Estimates for ideal, clean interfaces

Calculations on a Ta2B(101) [I4/mcm]/Bi(01-12) [R-3m] junction with ML-r2SCAN+rVV10 yield an ideal work of separation (W_sep) of 2.46 J/m^2. With ML-r2SCAN+rVV10, we obtain for a HfTe2(0001) [P-3m1]/La2O2Se(0001) [P-3m1] junction (remark: this method failed a lab check: work of separation) an ideal work of separation (W_sep) of 0.51 J/m^2. Calculations on Im-3m Ta(100) on R-3m SrNiF6(11-20) with ML-r2SCAN+rVV10 (remark: this method failed a lab check: work of separation) yield an ideal work of separation (W_sep) of 5.59 J/m^2. With ML-r2SCAN+rVV10, we obtain for P213 RhSi(110) on P42/mnm CoGa3(100) an ideal work of separation (W_sep) of 2.42 J/m^2.